compound	symmetry	theory	refractive index at 589 nm
Ce$_{2}$MnSe$_{4}$	#7	ML-r2SCAN shifted to the HSE06 gap	2.84
NaMgCr$_{2}$F$_{13}$	#4	ML-r2SCAN+rVV10 shifted to the HSE06 gap	1.73
RbBiAs$_{2}$S$_{7}$	#14	ML-r2SCAN shifted to the HSE06 gap+SOC	2.92
CsInSeO$_{6}$	#12	ML-r2SCAN shifted to the HSE06 gap	1.74
Y$_{3}$PdGa$_{5}$O$_{14}$	#150	ML-r2SCAN shifted to the HSE06 gap	2.04
CsCrH$_{2}$F$_{6}$	#15	ML-r2SCAN+U shifted to the HSE06 gap	1.45
Rb$_{2}$BaThS$_{4}$	#10	ML-r2SCAN+rVV10 shifted to the HSE06 gap	2.17
C4H4N6O2	C2/c	ML-r2SCAN+rVV10 shifted to the HSE06 gap	1.89
PuInBi$_{3}$MoO$_{11}$	#19	ML-r2SCAN+rVV10 shifted to the HSE06 gap	2.42
Li$_{2}$PTlF$_{8}$	#5	ML-r2SCAN shifted to the HSE06 gap	1.52
Cs$_{2}$HfMo$_{3}$O$_{12}$	#15	ML-r2SCAN shifted to the HSE06 gap	1.93
Ba$_{2}$YPaO$_{6}$	#148	ML-r2SCAN shifted to the HSE06 gap	1.95
C$_{13}$H$_{20}$Cl$_{2}$N$_{4}$Cu	#2	ML-r2SCAN+rVV10 shifted to the HSE06 gap	1.74
Y$_{2}$LiAlS$_{5}$	#36	ML-r2SCAN shifted to the HSE06 gap	2.54
Gd$_{2}$CrSbO$_{7}$	#74	ML-r2SCAN+U shifted to the HSE06 gap	2.07
BaS$_{2}$	#15	ML-r2SCAN+rVV10 shifted to the HSE06 gap	2.27
Li$_{2}$NiSiO$_{4}$	#7	ML-r2SCAN+U shifted to the HSE06 gap	1.71
V$_{2}$NiAs$_{12}$O$_{30}$	#69	ML-r2SCAN+U shifted to the HSE06 gap	1.96
Sr2SnSbP	Cmc21	ML-r2SCAN+rVV10 shifted to the HSE06 gap	4.16
Ca3LaAs3	Pnma	ML-r2SCAN shifted to the HSE06 gap	3.84
C$_{5}$H$_{5}$N$_{5}$	#14	ML-r2SCAN+rVV10 shifted to the HSE06 gap	1.81
Li$_{2}$MgUPdO$_{6}$	#65	ML-r2SCAN shifted to the HSE06 gap	2.22
C$_{8}$H$_{11}$CoF$_{4}$N$_{6}$O$_{2}$	#2	ML-r2SCAN+rVV10 shifted to the HSE06 gap	1.71
Y3BSe6	Cmc21	ML-r2SCAN shifted to the HSE06 gap	2.87